ML-r2SCAN+rVV10 with HSE06 band edges predicts that K at the Ba position in CaBa₂Te₃ (P-3m1) (remark: further charges may be stable) has a (0/-) defect level above the top of the valence band of 0.15 eV. ML-r2SCAN+rVV10 with HSE06 band edges gives Pt at the I position in ZrI₂ (P2₁/m) (remark: further charges may be stable) a (0/-) defect level above the top of the valence band of 0.48 eV. ML-HSE gives Al at the Sn position in SnNiHf (F-43m) (remark: further charges may be stable) a (0/-) defect level above the top of the valence band of 0.01 eV. ML-HSE predicts that a vacant Pa site in PaLi₃Ge₂Se₆ (C2/m) (remark: further charges may be stable) has a (0/-) defect level above the top of the valence band of 0.34 eV. ML-DD-RSH-CAM predicts that a H interstitial in MoSrO₄ (I4₁/a) (remark: further charges may be stable) has a (0/-) defect level above the top of the valence band of 6.06 eV. ML-HSE predicts that N at the Se position in ullmannite-type IrBiSe (remark: further charges may be stable) has a (0/-) defect level above the top of the valence band of 0.71 eV. ML-r2SCAN with HSE06 band edges gives Mg at the Y position in Ga₅Y₃O₁₂ garnet (remark: further charges may be stable) a (0/-) defect level above the top of the valence band of 1.37 eV. ML-r2SCAN with HSE06 band edges gives Mn on Sb's site in La3SbO3 (C2/m) (remark: further charges may be stable) a (0/-) defect level above the top of the valence band of 0.28 eV.